Se58Ge26Te16 glass by ML-r2SCAN+rVV10 (remark: a learned potential made the glass) → density 4.42 g/cm³
amorphous Zn67Sn17Hf8Si8 oxide by ML-r2SCAN+rVV10 (remark: a learned potential made the glass) → density 5.99 g/cm³
amorphous Zn36Sn30In18Ga16 oxide by ML-r2SCAN+rVV10 (remark: a learned potential made the glass) → density 6.20 g/cm³
glassy Ta75B14Co11 by ML-r²SCAN (remark: a learned potential made the glass) → density 15.20 g/cm³
TiO2-Y2O3 glass (molar ratio 94.2:5.8) by ML-r2SCAN+rVV10 (remark: a learned potential made the glass) → density 4.11 g/cm³
amorphous Si25Ba3Se56Te16 by ML-r2SCAN+rVV10 (remark: a learned potential made the glass) → density 3.86 g/cm³
amorphous La89Nb11 oxide by ML-r2SCAN+rVV10 (remark: a learned potential made the glass) → density 6.11 g/cm³
amorphous Mg70La15Zr8Ti7 oxynitride with 50% N by ML-r2SCAN+rVV10 (remark: a learned potential made the glass) → density 3.95 g/cm³
As45Se42Ge13 glass by ML-r2SCAN+rVV10 (remark: a learned potential made the glass) → density 4.47 g/cm³
glassy Fe56Si22B14Zr8 by ML-r²SCAN (remark: a learned potential made the glass) → density 6.51 g/cm³
amorphous Si71Al29 oxynitride with 67% N by ML-r2SCAN+rVV10 (remark: a learned potential made the glass) → density 2.96 g/cm³
TiO2-SrO glass (molar ratio 89:11) by ML-r2SCAN+rVV10 (remark: a learned potential made the glass) → density 4.01 g/cm³